Machine-learning estimates, not calculations

Q: What does ML-predicted r2SCAN+rVV10 give for Ca₂SnO₄(010) [Pbam] grown on BP(111)B [F-43m]?
A: The separation work is 2.73 J/m^2.

Task: estimate the ML-predicted r2SCAN+rVV10 result for NiAl(110) [Pm-3m] grown on Zr₅Si₃(10-11) [P6₃/mcm].
Answer: separation work 2.92 J/m^2

Task: estimate the ML-predicted r2SCAN+rVV10 result for Fm-3m La(110) on P63/mmc Ru(0001).
Answer: separation work 3.37 J/m^2

Q: What does ML-predicted r2SCAN+rVV10 give for C2/m Pt3Si(11-1) on Fm-3m Pd(100)?
A: The separation work is 3.56 J/m^2.

Task: estimate the ML-predicted r2SCAN+rVV10 result for SmRh(110) [Pm-3m] grown on Ti₆O(10-10) [P-31c].
Answer: separation work 3.4 J/m^2

Task: estimate the ML-predicted r2SCAN+rVV10 result for PrMg(100) [Pm-3m] grown on Bi₂Te₂Se(0001) [R-3m] (remark: this method failed a lab check: work of separation).
Answer: separation work 1.9 J/m^2

Task: estimate the ML-predicted r2SCAN+rVV10 result for ScPt₃(110) [Pm-3m] grown on MgAl₂O₄(110) [Fd-3m] (remark: this method failed a lab check: work of separation).
Answer: separation work 1.8 J/m^2

Q: What does ML-predicted r2SCAN+rVV10 give for Ni₃Si(111) [Pm-3m] grown on Ta₄AlC₃(0001) [P6₃/mmc]?
A: The separation work is 5 J/m^2.